According to ML-r2SCAN with hybrid band edges, the Sc0.6Lu0.4O1.5/gallium nitride interface (remark: a learned potential made the glass; this method failed a lab check) has a conduction band offset (CBO, barrier for electrons) of 1.63 eV.
According to ML-r2SCAN with hybrid band edges, the Hf0.6Ba0.4O1.6/4H-SiC interface (remark: a learned potential made the glass; this method failed a lab check) has a conduction band offset (CBO, barrier for electrons) of 0.47 eV.
At the ML-r2SCAN with hybrid band edges level, the NbO1.52N0.65/single-layer molybdenum disulfide interface (remark: a learned potential made the glass; this method failed a lab check) shows a conduction band offset (CBO, barrier for electrons) of 0.10 eV.
At the ML-r2SCAN with hybrid band edges level, the TaTbO4/gallium nitride interface (remark: a learned potential made the glass; this method failed a lab check; 4f levels left out) shows a conduction band offset (CBO, barrier for electrons) of 1.61 eV.
At the ML-r2SCAN with hybrid band edges level, amorphous Ga0.9La0.1O1.5 on InSb (remark: a learned potential made the glass; this method failed a lab check) shows a conduction band offset (CBO, barrier for electrons) of 1.37 eV.
At the ML-r2SCAN with hybrid band edges level, the Ga0.8Nb0.2O1.7/4H-SiC interface (remark: a learned potential made the glass; this method failed a lab check) shows a conduction band offset (CBO, barrier for electrons) of -0.25 eV.
At the ML-r2SCAN with hybrid band edges level, the B0.8P0.2O1.7/gallium nitride interface (remark: a learned potential made the glass; this method failed a lab check) shows a conduction band offset (CBO, barrier for electrons) of 4.79 eV.
According to ML-r2SCAN with hybrid band edges, the Ti0.8Ge0.2O1.8/gallium nitride interface (remark: a learned potential made the glass; this method failed a lab check) has a conduction band offset (CBO, barrier for electrons) of 0.88 eV.
At the ML-r2SCAN with hybrid band edges level, amorphous Al0.8Ca0.2O1.4 on Si (remark: a learned potential made the glass; this method failed a lab check) shows a conduction band offset (CBO, barrier for electrons) of 1.65 eV.
According to ML-r2SCAN with hybrid band edges, the Si0.8Ga0.2O1.9/InGaAs2 interface (remark: a learned potential made the glass; this method failed a lab check) has a conduction band offset (CBO, barrier for electrons) of 3.70 eV.
According to ML-r2SCAN with hybrid band edges, the MgO0.86N0.1/4H-SiC interface (remark: a learned potential made the glass; this method failed a lab check) has a conduction band offset (CBO, barrier for electrons) of -0.79 eV.
According to ML-r2SCAN with hybrid band edges, amorphous Nb0.8Hf0.2O2.06N0.23 on SiGe (remark: a learned potential made the glass; this method failed a lab check) has a conduction band offset (CBO, barrier for electrons) of 0.42 eV.